In contrast, RbH4CSeN2F has an ML-estimated forbidden gap of 3.10 eV.
Room-temperature ML-estimated energy gap of CuCsPSe<sub>3</sub>: 2.00 eV